Q: What does ML-r²SCAN+rVV10 give for amorphous Ba75Ga25 oxide (remark: a learned potential made the glass)?
A: The E is 44 GPa.

Q: What does ML-r²SCAN+rVV10 give for glassy Al₂₃.₉Hf₁₈O₃₀.₈N₂₇.₃ (remark: a learned potential made the glass)?
A: The E is 172 GPa.

Task: estimate the ML-r²SCAN+rVV10 result for amorphous Ti77P10Pd7Al6 oxide (remark: a learned potential made the glass).
Answer: E 106 GPa

Q: What does ML-DFT (r2SCAN) give for non-crystalline iron-tungsten-boron (79 at.% Fe, 12 at.% W and 9 at.% B) (remark: a learned potential made the glass; the modulus is about 15% above a fully relaxed glass's)?
A: The E is 160 GPa.

Task: estimate the ML-r²SCAN+rVV10 result for amorphous Si30Ge17Te53 (remark: a learned potential made the glass).
Answer: E 25 GPa

Task: estimate the ML-r²SCAN+rVV10 result for glassy Ge/Ti-doped WO₃ (15 cation % Ge and 6 cation % Ti) (remark: a learned potential made the glass).
Answer: E 40 GPa

Task: estimate the ML-DFT (r2SCAN) result for non-crystalline iron-silicon-boron (73 at.% Fe, 6 at.% Si and 21 at.% B) (remark: a learned potential made the glass; the modulus is about 15% above a fully relaxed glass's).
Answer: E 181 GPa

Task: estimate the ML-r²SCAN+rVV10 result for non-crystalline gallium-tin-arsenic (64 at.% Ga, 6 at.% Sn and 30 at.% As) (remark: a learned potential made the glass).
Answer: E 64 GPa

Task: estimate the ML-r²SCAN+rVV10 result for glassy Si-Sn-In-O (cation ratio Si:Sn:In = 63:31:6) (remark: a learned potential made the glass).
Answer: E 72 GPa

Task: estimate the ML-r²SCAN+rVV10 result for amorphous Ga25Sb8Se67 (remark: a learned potential made the glass).
Answer: E 25 GPa

Task: estimate the ML-r²SCAN+rVV10 result for glassy tin-manganese-selenium (38 at.% Sn, 26 at.% Mn and 36 at.% Se) (remark: a learned potential made the glass).
Answer: E 36 GPa

Q: What does ML-r²SCAN+rVV10 give for glassy strontium-silicon-nitrogen (44 at.% Sr, 40 at.% Si and 16 at.% N, mass density 2.450 g cm⁻³) (remark: a learned potential made the glass)?
A: The E is 58 GPa.

Q: What does ML-r²SCAN+rVV10 give for amorphous La73Ti27 oxide (remark: a learned potential made the glass)?
A: The E is 86 GPa.

Q: What does ML-r²SCAN+rVV10 give for glassy SiN₀.₃₃₃ (mass density 2.432 g cm⁻³) (remark: a learned potential made the glass)?
A: The E is 139 GPa.

Q: What does ML-r²SCAN+rVV10 give for glassy Zn-In-Zr-O (cation ratio Zn:In:Zr = 60:29:11) (remark: a learned potential made the glass)?
A: The E is 102 GPa.

Q: What does ML-r²SCAN+rVV10 give for glassy antimony-tellurium-selenium (48 at.% Sb, 15 at.% Te and 37 at.% Se) (remark: a learned potential made the glass)?
A: The E is 21 GPa.

Q: What does ML-r²SCAN+rVV10 give for glassy germanium-arsenic-antimony-selenium (16 at.% Ge, 13 at.% As, 11 at.% Sb and 60 at.% Se) (remark: a learned potential made the glass)?
A: The E is 16 GPa.

Task: estimate the ML-r²SCAN+rVV10 result for amorphous Al84Mg9C7 oxide (remark: a learned potential made the glass).
Answer: E 151 GPa

Q: What does ML-r²SCAN+rVV10 give for amorphous In74Zn22Ge4 oxide (remark: a learned potential made the glass)?
A: The E is 105 GPa.

Task: estimate the ML-r²SCAN+rVV10 result for glassy (Si₀.₇₄Ti₀.₂₆)O₂ (remark: a learned potential made the glass).
Answer: E 63 GPa

Task: estimate the ML-r²SCAN+rVV10 result for glassy Y/W-doped HfO₂ (18 cation % Y and 5 cation % W) (remark: a learned potential made the glass).
Answer: E 134 GPa

Q: What does ML-r²SCAN+rVV10 give for glassy B-Li-O (cation ratio B:Li = 54:46) (remark: a learned potential made the glass)?
A: The E is 57 GPa.

Q: What does ML-DFT (r2SCAN) give for glassy tungsten-tantalum-boron-nitrogen (45 at.% W, 7 at.% Ta, 42 at.% B and 6 at.% N) (remark: a learned potential made the glass; the modulus is about 15% above a fully relaxed glass's)?
A: The E is 299 GPa.

Task: estimate the ML-r²SCAN+rVV10 result for glassy Si₀.₅₆₅C₀.₄₃₅:H (38 at.% H, mass density 1.793 g cm⁻³) (remark: a learned potential made the glass).
Answer: E 72 GPa